These calculated values have been blurred a little, so none is exact

{"formula": "ZnGaInO4", "sg": "P2/m", "case": "H(i)-Sn(Ga), compositionally ordered alloy", "xc": "approximate HSE06 hybrid DFT", "E_bind (Sn(Ga)^1+ + H(i)^1+ + 2 e⁻ ⇌ (Sn(Ga)–H(i))^0, > 0 is attractive) [eV]": 0.14}
{"formula": "2H-AlN", "case": "Zn(Al)-Ti(Al)", "xc": "approximate HSE06 hybrid DFT", "E_bind (Ti(Al)^1+ + Zn(Al)^1- ⇌ (Ti(Al)–Zn(Al))^0, > 0 is attractive) [eV]": 0.34}
{"formula": "ordered Hf0.5Zr0.5O2", "sg": "Pc", "case": "Mg(Hf)-La(Zr), compositionally ordered alloy", "xc": "approximate HSE06 hybrid DFT", "E_bind (La(Zr)^1- + Mg(Hf)^2- ⇌ (La(Zr)–Mg(Hf))^3-, > 0 is attractive) [eV]": 0.12}
{"formula": "bixbyite In2O3", "case": "Zr(In)-Zn(In)", "xc": "approximate HSE06 hybrid DFT", "E_bind (Zn(In)^0 + Zr(In)^1+ ⇌ (Zn(In)–Zr(In))^1+, > 0 is attractive) [eV]": 0.02}
{"formula": "alpha-Al2O3", "case": "H(i)-Va(O)", "xc": "approximate HSE06 hybrid DFT", "E_bind (neutral defects, > 0 is attractive) [eV]": 2.09}
{"formula": "4H-SiC", "sg": "P63mc", "case": "As on Si's site next to N on C's site", "xc": "approximate HSE06 hybrid DFT", "E_bind (As(Si)^1+ + N(C)^1+ + 2 e⁻ ⇌ (As(Si)–N(C))^0, > 0 is attractive) [eV]": 1.64}
{"formula": "monoclinic HfO2", "sg": "P21/c", "case": "interstitial O next to interstitial O", "xc": "approximate HSE06 hybrid DFT", "E_bind (O(i)^0 + O(i)^1+ ⇌ (O(i)–O(i))^1+, > 0 is attractive) [eV]": 0.29}
{"formula": "zinc-blende GaP", "sg": "F-43m", "case": "Te(P)-Si(Ga)", "xc": "approximate HSE06 hybrid DFT", "E_bind (p-type limit, EF = Ev, > 0 is attractive) [eV]": -0.57}
{"formula": "rutile TiO2", "sg": "P42/mnm", "case": "Va(O)-Va(O)", "xc": "approximate HSE06 hybrid DFT", "remark": "sensitive to the host's soft mode", "E_bind (Va(O)^0 + Va(O)^0 ⇌ (Va(O)–Va(O))^0, > 0 is attractive) [eV]": -0.19}
{"formula": "monoclinic ZrO2", "sg": "P21/c", "case": "N(O)-Hf(Zr)", "xc": "approximate HSE06 hybrid DFT", "remark": "Hf_Zr–N_O(+5) may not be converged", "E_bind (Fermi level at the host's own trapped hole's level, > 0 is attractive) [eV]": 0.1}
{"formula": "zinc-blende InP", "sg": "F-43m", "case": "Sn on In's site next to Sn on In's site", "xc": "approximate HSE06 hybrid DFT", "E_bind (neutral defects, > 0 is attractive) [eV]": -0.38}
{"formula": "wurtzite GaN", "sg": "P63mc", "case": "Ge on Ga's site next to interstitial N", "xc": "approximate HSE06 hybrid DFT", "E_bind (Ge(Ga)^1+ + N(i)^1- ⇌ (Ge(Ga)–N(i))^0, > 0 is attractive) [eV]": 1.1}
{"formula": "2H-WSe2", "case": "H(i)-H(i)", "xc": "approximate HSE06 hybrid DFT", "E_bind (H(i)^1+ + H(i)^1+ ⇌ (H(i)–H(i))^2+, > 0 is attractive) [eV]": -0.35}
{"formula": "β-Ga2O3", "case": "Zr(Ga)-S(O)", "xc": "approximate HSE06 hybrid DFT", "E_bind (S(O)^2+ + Zr(Ga)^1+ ⇌ (S(O)–Zr(Ga))^3+, > 0 is attractive) [eV]": -1.18}
{"formula": "CaF2", "sg": "Fm-3m", "case": "Na on Ca's site next to a vacancy of F", "xc": "approximate HSE06 hybrid DFT", "E_bind (neutral defects, > 0 is attractive) [eV]": 7.08}
{"formula": "hexagonal La2O3", "sg": "P-3m1", "case": "O(i)-F(O)", "xc": "approximate HSE06 hybrid DFT", "remark": "the host may rearrange around F_O–O_i(+2)", "E_bind (F(O)^1+ + O(i)^1+ ⇌ (F(O)–O(i))^2+, > 0 is attractive) [eV]": -0.38}